tetragonal LaGa$_2$Ti$_9$ [I4$_1$/amd] was studied in ML-r2SCAN, where its unscreened plasma frequency equals 1.60 eV.
orthorhombic Ta$_2$NbPd$_3$ [Pmma] was studied in ML-r2SCAN, where its unscreened plasma frequency equals 4.97 eV.
Sr2Pt3GaAl4 [P-4m2] was studied in ML-r2SCAN, where its unscreened plasma frequency equals 4.69 eV.
cubic CaYAgSn [F-43m] was studied in ML-r2SCAN, where its unscreened plasma frequency equals 3.31 eV.
Within ML-r2SCAN, rhombohedral BaCu$_4$Sb$_2$ [R-3m] is found to have an unscreened plasma frequency of 3.32 eV.
Within ML-r2SCAN, hexagonal Ag$_7$IrRu [P6$_3$] is found to have an unscreened plasma frequency of 4.34 eV.
Ho5Si3C [P63/mcm] was studied in ML-r2SCAN, where its unscreened plasma frequency equals 2.02 eV.
Within ML-r2SCAN, orthorhombic Ca$_3$Mg$_{12}$Sc$_2$Pd$_{12}$ [Pca2$_1$] is found to have an unscreened plasma frequency of 3.79 eV.
Within ML-r2SCAN, CuPt6Si4 [P-6m2] is found to have an unscreened plasma frequency of 3.68 eV.
Within ML-r2SCAN, Al2SiSnS4 [R-3m] is found to have an unscreened plasma frequency of 3.05 eV.
Pt2ZnPb4 [R-3m] was studied in ML-r2SCAN, where its unscreened plasma frequency equals 5.16 eV.
monoclinic MnV$_2$Ni$_2$Pb [Pm] was studied in ML-r2SCAN, where its unscreened plasma frequency equals 1.84 eV.
Within ML-r2SCAN, rhombohedral Sr$_3$Rh$_7$Pd$_2$ [R-3m] is found to have an unscreened plasma frequency of 3.45 eV.
Within ML-r2SCAN, hexagonal Hf$_2$Ta$_3$AlGa$_3$W$_3$ [P6$_3$/mmc] is found to have an unscreened plasma frequency of 2.59 eV.
tetragonal Sc$_2$MgRh$_4$Si$_3$ [P-4m2] was studied in ML-r2SCAN, where its unscreened plasma frequency equals 3.88 eV.
Within ML-r2SCAN, Ca3Zn2Si3Mo2Pd13 [R-3m] is found to have an unscreened plasma frequency of 2.74 eV.
Within ML-r2SCAN, Sr3ScAlCo4Au13 [R3] is found to have an unscreened plasma frequency of 2.51 eV.
hexagonal YNi$_4$Ga$_6$ [P-6m2] was studied in ML-r2SCAN, where its unscreened plasma frequency equals 4.74 eV.
Within ML-r2SCAN, cubic Li$_4$Al$_8$CuPd$_3$ [F-43m] is found to have an unscreened plasma frequency of 6.06 eV.
tetragonal Mn$_{12}$Ge$_5$ [I4/m] was studied in ML-r2SCAN, where its unscreened plasma frequency equals 2.01 eV.
orthorhombic Mg$_5$ZnGa$_6$ [Immm] was studied in ML-r2SCAN, where its unscreened plasma frequency equals 8.79 eV.
Within ML-r2SCAN, Zr3RhPd2Mn3 [P-62m] is found to have an unscreened plasma frequency of 2.50 eV.
Zr2Ni6B [Fm-3m] was studied in ML-r2SCAN, where its unscreened plasma frequency equals 3.34 eV.
Within ML-r2SCAN, monoclinic Cu$_{30}$Sn$_7$Ge [C2/m] is found to have an unscreened plasma frequency of 6.08 eV.